Estimates for ideal, clean interfaces

Formula	Functional	Remark	Ideal work of separation (W_sep) [J m⁻²]
Imm2 Cu₂SnTe₃ (121) deposited on Cmcm CsCuO (110)	ML-r2SCAN+rVV10	this method failed a lab check: work of separation	0.5